Surrogate-model predictions

formula, functional, remark, ideal work of separation [J/m²]
cubic ThN(100) grown on face-centered cubic Pt(111), ML-r2SCAN+rVV10, -, 4.13
face-centered cubic Pd(111) grown on orthorhombic LaOS(111), ML-r2SCAN+rVV10, this method failed a lab check: work of separation, 1.4